These calculated values have been blurred a little, so none is exact.

The predicted migration barrier along [0 1 0] for Ca migration by the vacancy mechanism in Ga2O3 (C2/m, β-phase, on Ga's site, paired with a vacancy of Ga, charge -4) (remark: The guest and the vacancy have formal charges of one sign, so they may repel, and be kept together only by the definition; In r2SCAN a form with the empty site further from the guest, or the host further rearranged, lies up to 0.5 eV below the lowest compact form; The r2SCAN search in 90 sites also met a path whose top is at only about 1.8 eV), using approximate r2SCAN, is 2.2 eV.
Within the approximate r2SCAN approximation, the migration barrier for 3D diffusion for Co-vacancy-assisted migration of Co-site Nb in fluorite-type cobalt disilicide (Fm$\bar{3}$m, no. 225) takes the value about 2.65 eV.
Method: approximate r2SCAN; property: migration barrier along [1 0 0]; structure: H migration by the interstitial mechanism in HfO2 (Pca21, polar orthorhombic, charge -1); value: 0.7 eV.
The short answer is that the approximate HSE06 migration barrier for 3D diffusion for interstitial Li (Li$_{i}$) diffusion in zincblende gallium(III) antimonide (F$\bar{4}$3m, no. 216, +1 charge state) is 0.54 eV.
For Ge-vacancy-assisted migration of Ge-site Hf in rutile germanium(IV) oxide (P4$_2$/mnm, no. 136, -4 charge state), the migration barrier along [1 1 0] expected from approximate HSE06 is about 3.0 eV.
Next is interstitial Ge (Ge$_{i}$) diffusion in ordered zincblende In$_{0.5}$Ga$_{0.5}$As (P$\bar{4}$m2, no. 115, +2 charge state), where approximate r2SCAN puts the migration energy barrier E$_m$ parallel to the (0 0 1) plane at about 1.0 eV.
Question: For interstitial As (As$_{i}$) diffusion in β-trisilicon tetranitride (P6$_3$/m, no. 176, +1 charge state), what is the migration barrier along [0 0 1] in approximate r2SCAN? Answer: about 0.27 eV.
